ML-DFT-r2SCAN predicts that the rhombohedral Mn3N2 (0001) surface (R-3m) has a r²SCAN adsorption energy of H of -0.6 eV.
ML-DFT-HSE06 predicts that rhombohedral KLuGeS3 (R-3) has a predicted E_gap of 2.4 eV.